formula, symmetry, system, theory, VBM depth below vacuum [eV]
orthorhombic SrGa2S4(0 1 1) surface, Cccm, -, ML-r2SCAN+rVV10, 6.64
monoclinic SnS2(1 0 1) surface, P2/m, -, ML-r²SCAN, 6.60
tetragonal Cu2Te2O5Cl2(1 1 0) surface, P-4, -, ML-r²SCAN, 6.76
triclinic SrSn2Cl6(0 0 1) surface, P-1, -, ML-r2SCAN+rVV10, 6.74
orthorhombic LiBeFeW6O14(0 1 0) surface, Cmc21, -, ML-r²SCAN, 4.75
orthorhombic Cs4HgS2(0 1 2) surface, P212121, -, ML-r²SCAN, 2.61
tetragonal CdGa2SiP4(1 0 0) surface, I-4, -, ML-r²SCAN, 5.41
monoclinic ZnTiN2(1 0 -2) surface, P21, -, ML-r2SCAN+rVV10, 4.67
rhombohedral PbHfS3(12-32) surface, R3c, -, ML-r²SCAN, 5.82
tetragonal Zn3WO6(0 0 1) surface, P-421m, -, ML-r2SCAN+rVV10, 7.15
Mg3W3Te4O16, P-1, (110) surface, ML-r2SCAN+U, 5.16
monoclinic AsY3S6(1 0 1) surface, P21/m, -, ML-r2SCAN+rVV10, 5.64
orthorhombic ordered Ba2.25Ca0.75Sb2(0 1 0) surface, P21212, -, ML-r²SCAN, 3.32
monoclinic RbKAg4Te3(1 0 0) surface, C2/m, -, ML-r2SCAN+rVV10, 2.89
orthorhombic MnGe3O8(1 1 1) surface, Cmmm, -, ML-r²SCAN, 7.51
orthorhombic BiCH4Br(0 1 1) surface, Pbca, -, ML-r²SCAN, 6.32
orthorhombic LiFeSnO4(0 0 1) surface, Pnma, -, ML-r2SCAN+U, 6.24
SnGe6Se8, R-3, (02-21) surface, ML-r2SCAN+rVV10, 5.13
monoclinic YHgO2F(1 1 0) surface, C2/c, -, ML-r2SCAN+D4, 6.43
tetragonal FeCrF6(1 1 0) surface, P4122, -, ML-r2SCAN+U, 8.48
tetragonal BeHgCd2S4(1 0 0) surface, I-42m, -, ML-r²SCAN, 6.28
tetragonal Al4Hf3O12(2 2 1) surface, P4/nbm, -, ML-r²SCAN, 6.96
triclinic Mg2ZrC2O7(1 0 0) surface, P-1, -, ML-r²SCAN, 6.30
Pb8Ti15MoO40, Cm, (201) surface, ML-r²SCAN, 4.34